Neural-network predictions for known or invented materials.

## SnY₂Si (space group Amm2)
ML-r2SCAN results
Drude plasma frequency: 3.6 eV

## Sn₉MnO₂₀ (space group Cmmm), temperature: 300
ML-r2SCAN results
average lattice thermal conductivity κL at room temperature without isotope scattering (Boltzmann transport equation, r2SCAN): 32 W/m·K

## Au₂BiAl₂Mg₃ (space group I4/mmm)
ML-r2SCAN results
B0: 68 GPa

## lanthanum metaborate (LaB₃O₆) (space group Ibam)
ML-r2SCAN results
E_form: -3.0 eV/atom

## TiSi (space group Cmcm), Si and Ti on each other's sites, charge: 0
ML-r2SCAN results
E_f (close antisite pair): 4.8 eV

## CaAgI3 (space group R-3)
ML-r2SCAN results
shear modulus of elasticity: 6 GPa

## Y₂Ca₃Sb₄ (space group P2₁2₁2₁)
ML-r2SCAN results
average lattice thermal conductivity κL at room temperature without isotope scattering (Boltzmann transport equation, r2SCAN): 1.5 W/m·K

## RhGe on O-terminated diamond(110)
ML-r2SCAN with HSE06 band edges results
remark: this method failed a lab check
n-type barrier height: 3.8 eV